Neural-network predictions for real and hypothetical materials.

ML-hybrid DFT (HSE06) run on Yb2(Ni2O4)(HPO3)2·4H2O (space group P-1) finished: estimated bandgap energy = 3.51 eV
ML-r2SCAN with HSE06 band edges run on CdO7Si2Zr (space group C2), Cd_Zr defect, in the growth that favours it most (remark: further charges may be stable) finished: ΔHf (EF = E_VBM + Eg/2) = 1.39 eV
ML-DFT (r2SCAN) run on Cu2K7S8Tl7 (space group C222_1) (remark: without LO-TO splitting) finished: highest phonon wavenumber at q = 0 (without LO–TO splitting) = 316 1/cm
ML-r2SCAN+rVV10 run on 2L-MnCoTe4 (remark: this method failed a lab check) finished: interfacial work of separation = 0.512 J m-2
an ML model of a dielectric-dependent hybrid + SOC run on β-Al0.75In0.25GaO3/β-Al1.25Ga0.75O3 on β-Al0.75Ga1.25O3(001) (remark: this method failed a lab check) finished: valence band lineup (β-Al0.75In0.25GaO3 measured from β-Al1.25Ga0.75O3) = 0.22 eV
ML-r2SCAN+rVV10 with HSE06 band edges run on Cd3MgTe4 (space group I-42m), Li_Mg defect (remark: further charges may be stable) finished: transition level ε(0/-1) measured from the VBM = 0.11 eV
ML-hybrid DFT (HSE06) run on amorphous Si0.53La0.4Al0.07O1.77 (remark: a learned potential made the glass) finished: estimated band gap including tail states = 5.76 eV
ML-DFT (r2SCAN) run on (1 0 0) Co4Pr2Sm3 surface (space group P2_1/c) finished: work function φ = 2.75 eV
ML-DFT (r2SCAN) run on (01-13) AgAu2Sc3 surface (space group P-3m1) finished: work function φ = 3.50 eV
ML-r2SCAN+rVV10 with HSE06 band edges run on Ru5Si3(110) deposited on SrP(10-10) (remark: this method failed a lab check) finished: n-type Schottky barrier = 0.37 eV
ML-r2SCAN+U run on Ca9Ga6Hf2Mo2O32 (space group C2) finished: formation energy = -2.64 eV/atom
ML-DFT (r2SCAN) run on Ni3W on amorphous Al2O3 (remark: a learned potential made the glass) finished: work of separation W_sep without relaxation = 1.51 J m-2